crystal  symmetry  system  functional  remark  result
Al(111) on Mg-ended MgB2(0001) (aluminium diboride structure)  -  -  ML-r²SCAN+rVV10  this method failed a lab check  work of separation 1.91 J/m²
CsF (100)/RbPrSe2 (10-11)  -  -  ML-r²SCAN+rVV10 with HSE06 band edges  4f levels left out  valence offset (film less substrate) -2.34 eV
VMn7S2  #47  neutral sulfur-site vacancy, S-rich conditions  ML-DFT (r2SCAN)  -  formation energy 2.47 eV
SrMg9Al2  I41/amd  -  ML-DFT (r2SCAN)  -  shear modulus 25.6 GPa
Hf4CN3  #221  (111) slab  ML-DFT (r2SCAN)  -  work function 3.77 eV
LiPaCo2O5  Imma  (010) surface  ML-r²SCAN+U+rVV10  -  ionization energy 5.03 eV
U3CaCs4O12  #229  -  ML-hybrid DFT (HSE06)  -  predicted band gap 3.85 eV
Be5Sb2Te4  #141  -  ML-DFT (r2SCAN)  without LO-TO splitting  highest zone-center phonon 561 cm⁻¹
NaTa0.5Nb0.5O3–K0.5Ag0.5SbO3 heterointerface, coherently strained to (001)-oriented KNbO3  -  -  an ML model of a dielectric-dependent hybrid with spin–orbit coupling  this method failed a lab check  electron barrier from the first layer into the second -2.01 eV
monolayer WSi2N4 on TiC(100)  -  -  ML-r²SCAN+rVV10 with HSE06 band edges  this method failed a lab check  electron barrier 1.39 eV
SrTaN2  R-3m  neutral Sr vacancy, Sr-rich  ML-DFT (r2SCAN)  -  formation energy 0.96 eV
RbGdP4O12  P21/c  neutral P vacancy, P-rich  ML-DFT (r2SCAN)  -  formation energy 10.99 eV